{"formula": "tetragonal Cd2OSe(101) surface", "sg": "I-42d", "case": "from the bulk band edges", "xc": "ML-hybrid DFT (HSE06)", "IP [eV]": 6.22}